Rough figures, taken from calculations and perturbed at random

AlN (aluminum nitride), pair made of a hafnium-on-aluminum substitution and a scandium-on-aluminum substitution by approximate HSE06 -> donor ionization energy (+/0) 0.59 eV